Estimated by a model fitted to DFT

S migration by the vacancy mechanism in HfSiO4 [I41/amd] (zircon-type, on O's site, paired with a vacancy of O, charge -2) was studied in ML-r2SCAN, where its migration barrier equals 4.42 eV.
Within surrogate HSE06, N migration by the vacancy mechanism in HfO2 [P21/c] (monoclinic, on O's site, paired with a vacancy of O, charge +1) is found to have a migration barrier of 2.29 eV.
Within estimated r2SCAN, Au interstitial migration in anatase TiO₂ [#141] (singly negative) is found to have a migration barrier of 1.04 eV.
Ni interstitial migration in fluorite-type CaF₂ [#225] (singly positive) was studied in ML-estimated r2SCAN, where its migration barrier equals 1.52 eV.
Within ML-r2SCAN, migration of the Cr_C–v_C pair in 4H-SiC [#186] (net charge 0) is found to have a migration barrier of 5.04 eV.
F migration by the interstitial mechanism in ZnTe [F-43m] (zinc-blende, charge +1) was studied in ML-estimated HSE06, where its migration barrier equals 1.2 eV.
Migration of the Co_Si–v_Si pair in Si (doubly negative) was studied in ML-estimated r2SCAN, where its migration barrier equals 1.35 eV.
K interstitial migration in cuprite Cu₂O [#224] (singly positive) was studied in ML-HSE06, where its migration barrier equals 0.23 eV.
Within estimated r2SCAN, N migration by the interstitial mechanism in GaP [F-43m] (zinc-blende, charge 0) is found to have a migration barrier of 1.25 eV.
As interstitial migration in α-quartz SiO₂ [#154] (triply positive) was studied in ML-estimated r2SCAN, where its migration barrier equals 0.61 eV.
Cr interstitial migration in monoclinic ZrO₂ [#14] (singly positive) was studied in estimated HSE06, where its migration barrier equals 2.63 eV.
Co migration by the interstitial mechanism in Al2O3 [C2/m] (θ-phase, charge +1) was studied in ML-predicted HSE06, where its migration barrier equals 0.24 eV.
C interstitial migration in ZnO (net charge 0) was studied in surrogate HSE06, where its migration barrier equals 1.72 eV.
Migration of the Br_N–v_N pair in AlN (singly negative) was studied in ML-predicted HSE06, where its migration barrier equals 4.93 eV.